Machine-learning estimates for materials that may not exist (not simulated directly)

Ga₁₅Mg₃Ca₃SrSi₃ (#216) / ML-DFT-r2SCAN / lowest-energy plasmon: 13.5 eV